PbZrO3–Ba0.5Sr0.5ZrO3 heterointerface, strained to Ba0.5Sr0.5HfO3 (001) / an ML model of a dielectric-dependent hybrid with spin–orbit coupling (remark: this method failed a lab check) / electron barrier from the first layer into the second: 0.96 eV